Surrogate-model predictions

Compound; Case; Functional; Remark; Result
monoclinic HfO2; substitutional F on the O site paired with the Se_O substitutional defect at nearest-neighbour distance; ML-estimated HSE06; -; pair binding energy for a Fermi level at mid-gap 0.3 eV
beta-Ga2O3; Al_Ga substitution next to Sb on the Ga site; surrogate HSE06; -; energy released by the reaction Al_Ga(0) + Sb_Ga(+2) → Al_Ga–Sb_Ga(+2) 0.03 eV
4H-SiC; single Li interstitial immediately neighbouring P occupying one C site; surrogate HSE06; -; binding energy for E_F pinned at the conduction band's bottom 0.9 eV
theta-Al2O3; one C atom in an interstitial position directly beside Si at a site normally held by Al; ML-estimated HSE06; -; binding energy (positive if they attract) (Si_Al(+1) + C_i(+2) → Si_Al–C_i(+3)) -0.86 eV
diamond; first-neighbour pair formed by one Br atom in place of a host C atom and interstitial F; ML-HSE06; shallow levels aren't counted; ε(+2/+1) referenced to the valence band edge 1.77 eV
silicon; substitutional Ag on the Si sublattice next to a Pd atom occupying a Si site; estimated HSE06; -; binding energy for E_F pinned at the conduction band's bottom 1.44 eV
AlN; interstitially diffusing C, q = +4, wurtzite; estimated r2SCAN; -; migration barrier 1.92 eV
monoclinic ZrO2; Be_Zr-O_i complex; ML-estimated HSE06; -; fixed-charge binding energy (q = +1) 1.94 eV
diamond-cubic Ge; Te at a site normally held by Ge paired with one Te atom in place of a host Ge atom at nearest-neighbour distance; ML-estimated HSE06; -; charge-neutral pair binding energy -0.13 eV
alpha-quartz SiO2; nearest-neighbor pair of sodium substituting for silicon and hafnium in place of one silicon atom; estimated HSE06; -; complex binding energy with E_F at the valence band's top 0.92 eV
rock-salt MgO; F at a site normally held by O and a single Cu interstitial on neighbouring sites; ML-predicted HSE06; shallow levels aren't counted; (+2/0) level measured from the valence band maximum 5.06 eV